# Approximate values from a learned model for materials that may not exist (not simulated directly)

Calculations on the Zn0.375Mg0.625Se0.625Te0.375/In0.8125Al0.1875As0.125P0.875 heterojunction, coherently strained to (001)-oriented In0.5Al0.5As with ML-HSE06 + SOC yield a predicted band gap Eg of Zn0.375Mg0.625Se0.625Te0.375 of 2.30 eV. With ML-HSE06 + SOC, we obtain for the MgSeTe (Te content 93.75%)/CdTe heterojunction, coherently strained to (110)-oriented CdTe a predicted band gap Eg of MgSe0.0625Te0.9375 of 2.75 eV. With ML-HSE06 + SOC, we obtain for Zn0.75Cd0.25S0.5Te0.5/Hg0.375Mg0.625Se on InP(001) a predicted band gap Eg of Zn0.75Cd0.25S0.5Te0.5 of 1.87 eV. Calculations on the InAsP (P content 25%)/In0.3125Al0.6875As0.9375P0.0625 heterojunction, coherently strained to (110)-oriented InSb with ML-HSE06 + SOC yield a predicted band gap Eg of InAs0.75P0.25 of 0.087 eV.